Estimates for ideal, clean interfaces

We ran estimated r²SCAN+rVV10 on a Be (0001)/spinel-structured ZnAl2O4 (001) stack (remark: this method failed a lab check: a work of adhesion's change between two substrates) and found that its separation work is 0.9 J m-2.
When NbC (100) [Fm-3m] on BaGeF6 (10-10) [R-3m] is calculated with estimated r²SCAN+rVV10 (remark: this method failed a lab check: work of separation), the ideal work of separation (W_sep) is 0.7 J m-2.